Estimates from a network trained on simulations for known or invented materials (not simulated directly):

A (001) slab of Ta$_{3}$BC$_{2}$ (space group No. 47) was studied in ML-DFT-r2SCAN, where its surface energy per unit area equals 1.69 J/m².

The (1-10) surface of Ag16BiAl15Te8Se24 (space group P1) was studied in ML-DFT-r2SCAN, where its surface energy per unit area equals 0.36 J/m².

A (0001) slab of Li$_{2}$GaAlO$_{4}$ (space group No. 164) was studied in ML-DFT-r2SCAN, where its surface energy per unit area equals 1.06 J/m².

A (10-11) slab of CdHf$_{3}$As$_{2}$ (space group No. 194) was studied in ML-DFT (LDA), where its surface energy per unit area equals 1.54 J/m².

Within ML-r2SCAN+rVV10, the (210) surface of H5InSe4 (space group Pmn21) is found to have a surface energy per unit area of 0.21 J/m².

Within ML-DFT-r2SCAN, a (100) slab of SrBiFeTiO$_{6}$ (space group No. 7) is found to have a surface energy per unit area of 1.00 J/m².

A (0001) slab of RbBiTe$_{2}$ (space group No. 164) was studied in ML-r2SCAN+rVV10, where its surface energy per unit area equals 0.40 J/m².

Within ML-r2SCAN+rVV10, a (011) slab of Pb$_{3}$LuSn$_{2}$S$_{8}$ (space group No. 1) is found to have a surface energy per unit area of 0.41 J/m².

A (001) slab of Ag$_{4}$ZrTe$_{4}$ (space group No. 121) was studied in ML-DFT-r2SCAN, where its surface energy per unit area equals 0.25 J/m².

A (20-1) slab of Li$_{6}$V$_{3}$AgAu$_{2}$O$_{6}$ (space group No. 12) was studied in ML-DFT-r2SCAN, where its surface energy per unit area equals 0.77 J/m².

A (2-1-16) slab of Sc$_{2}$AgSn (space group No. 143) was studied in ML-DFT-r2SCAN, where its surface energy per unit area equals 1.16 J/m².

Within ML-r2SCAN+rVV10, a (0001) slab of NaYSe$_{2}$ (space group No. 166) is found to have a surface energy per unit area of 0.59 J/m².

Within ML-r2SCAN+rVV10, a (110) slab of MgScInSe$_{4}$ (space group No. 74) is found to have a surface energy per unit area of 0.64 J/m².

Within ML-DFT-r2SCAN, the (100) surface of Y3Ag4Zn2 (space group Amm2) is found to have a surface energy per unit area of 1.17 J/m².

A (11-20) slab of NaHf$_{3}$Ni$_{8}$ (space group No. 160) was studied in ML-DFT-r2SCAN, where its surface energy per unit area equals 2.10 J/m².

Within ML-DFT-r2SCAN, a (110) slab of B$_{2}$Co (space group No. 140) is found to have a surface energy per unit area of 2.12 J/m².

Within ML-DFT-r2SCAN, a (20-21) slab of Hf$_{6}$CuPb$_{2}$ (space group No. 189) is found to have a surface energy per unit area of 1.70 J/m².

A (110) slab of Rb$_{2}$PuO$_{2}$Cl$_{4}$ (space group No. 12) was studied in ML-DFT-r2SCAN, where its surface energy per unit area equals 0.13 J/m².

A (21-37) slab of Fe$_{3}$GaC (space group No. 166) was studied in ML-DFT-r2SCAN, where its surface energy per unit area equals 1.84 J/m².

Within ML-r2SCAN+rVV10, a (100) slab of CsAuS$_{2}$ (space group No. 12) is found to have a surface energy per unit area of 0.25 J/m².

A (210) slab of CaMgZn$_{2}$P$_{2}$N$_{6}$ (space group No. 76) was studied in ML-DFT-r2SCAN, where its surface energy per unit area equals 1.69 J/m².

Within ML-DFT-r2SCAN, a (100) slab of ZrMnB$_{4}$ (space group No. 55) is found to have a surface energy per unit area of 3.09 J/m².

Within ML-DFT-r2SCAN, a (110) slab of Y$_{5}$AlSe$_{4}$ (space group No. 87) is found to have a surface energy per unit area of 0.81 J/m².

A (131) slab of InFe$_{10}$Ag (space group No. 65) was studied in ML-DFT-r2SCAN, where its surface energy per unit area equals 1.85 J/m².

Within ML-DFT-r2SCAN, the (001) surface of CrThN2 (space group P4/nmm) is found to have a surface energy per unit area of 1.40 J/m².

A (100) slab of PdCu$_{3}$Zn$_{6}$ (space group No. 11) was studied in ML-DFT-r2SCAN, where its surface energy per unit area equals 1.22 J/m².

The (201) surface of Tl3In2Cu5F27 (space group Cmmm) was studied in ML-DFT-r2SCAN, where its surface energy per unit area equals 0.46 J/m².

Within ML-r2SCAN+rVV10, a (14-50) slab of In$_{7}$AsP$_{6}$ (space group No. 146) is found to have a surface energy per unit area of 0.81 J/m².

Within ML-DFT-r2SCAN, a (100) slab of Ca$_{4}$AsCl$_{5}$ (space group No. 12) is found to have a surface energy per unit area of 0.24 J/m².

Within ML-DFT-r2SCAN, a (10-1) slab of Sr$_{4}$GeSb (space group No. 15) is found to have a surface energy per unit area of 0.46 J/m².

Within ML-DFT-r2SCAN, the (001) surface of Nb2V3Mo6 (space group C2/m) is found to have a surface energy per unit area of 3.06 J/m².

A (110) slab of CaTi$_{2}$Si$_{2}$Te$_{5}$ (space group No. 99) was studied in ML-DFT-r2SCAN, where its surface energy per unit area equals 0.27 J/m².